Properties predicted by machine learning for known or invented materials:

- Mn₂InN(011) [#57]: an ML model of the study of adsorption in HSE06 (starting from r2SCAN's structures) adsorption energy of CO by HSE06 -1.04 eV
- RbMnTc₂O₈ [#147]: ML-hybrid DFT (HSE06) predicted band gap 0.03 eV
- NaTiYbO₄ [#62], at T = 300 K: ML-DFT (r2SCAN) isotopically pure lattice thermal conductivity 4.3 W/(m K)
- ruthenium in iridium at 600 K: ML-DFT (r2SCAN) free energy of segregation to grain boundaries -0.07 eV
- InP with an amorphous Al₀.₆Ga₀.₄O₁.₅ overlayer: ML-r2SCAN with hybrid band edges (remark: a learned potential made the glass; this method failed a lab check) electron barrier 1.69 eV
- Mg₂Zr₃Al₅Te₂Pd₁₂(101̄6) [#156]: an ML model of the study of adsorption in HSE06+D4 (starting from r2SCAN's structures) adsorption energy of CO by HSE06+D4 -1.65 eV
- cubic HoHg(110) deposited on orthorhombic Cu₂HgSiSe₄(010): ML-r2SCAN+rVV10 with HSE06 band edges (remark: this method failed a lab check; 4f levels left out) electron barrier 0.14 eV
- In0.4375Ga0.5625As/Cd0.4375Mg0.5625Se on Zn0.625Cd0.375Se(001): ML-HSE06+SOC (remark: this method failed a lab check) electron barrier from the first layer into the second 0.44 eV
- Ta₄MnInN₆ [#114]: ML-DFT (r2SCAN) resistivity at 300 K 53 μΩ cm
- KNbO₃/K₀.₅Ag₀.₅NbO₃ heterostructure, strained to KNbO₃ (001): an ML model of a dielectric-dependent hybrid+SOC (remark: this method failed a lab check) electron barrier from the first layer into the second 0.05 eV
- LuTaO₄ [#15], Mg substituting for Lu (MgLu), in the growth limit that most favours this defect: ML-r2SCAN with HSE06 band edges (remark: further charges may be stable) formation energy with Fermi level in mid gap 0.37 eV
- Li₁₂Ca₃Mn₄C₆O₂₅ [#4]: ML-hybrid DFT (HSE06) predicted band gap 4.46 eV
- Ca₂PdGa₁₀(100) [#139]: ML-DFT (r2SCAN) work function 4.14 eV
- MoSi₂N₄ monolayer on an Al(100) electrode: ML-r2SCAN+rVV10 unrelaxed work of separation 0.30 J/m²
- Cr(110) on TaB(111) (CrB structure): ML-r2SCAN+rVV10 (remark: this method failed a lab check) work of separation 4.59 J/m²
- amorphous In43Ag22Ge22Zn13 oxide: ML-DFT (r2SCAN) (remark: a learned potential made the glass) static dielectric constant 14.4
- non-crystalline Ba₀.₅₂Hf₀.₄₈O₀.₇₄N₀.₄₉₃: ML-DFT (r2SCAN) (remark: a learned potential made the glass) static dielectric constant 16.7
- monolayer MoS2 on Cu(111): ML-r2SCAN+rVV10 with HSE06 band edges (remark: this method failed a lab check) electron barrier 0.50 eV
- rhombohedral MnTiO₃(0001) on a cubic GaSb(111)A substrate: ML-r2SCAN+rVV10 with HSE06 band edges valence offset (film less substrate) -2.36 eV
- Te4PWO6F23 [P21], (11-3) surface: ML-DFT (r2SCAN) surface energy 0.11 J/m²
- CaGeSiO₅ [#15], N substituting for O (NO): ML-DD-RSH-CAM (remark: further charges may be stable) transition level above valence band (0/-1) 3.90 eV
- BiOI monolayer on a NiTe₂ electrode: ML-r2SCAN+rVV10 unrelaxed work of separation 0.24 J/m²
- SrMgAgGeSe₄ [#13]: ML-hybrid DFT (HSE06) energy of formation -1.01 eV per atom
- GeS monolayer on a Pd(100) electrode: ML-r2SCAN+rVV10 unrelaxed work of separation 2.96 J/m²